Crystal  Space group  Case  Method  Remark  E_CBM - E(+/0) [eV]
Al3In3La4N10  No. 215  Si-for-Al substitution  ML-hybrid DFT (HSE06)  further charges may be stable  0.00
CdMgTe4Zn2  No. 121  Sm-for-Zn substitution  ML-hybrid DFT (HSE06)  further charges may be stable; 4f levels left out  0.11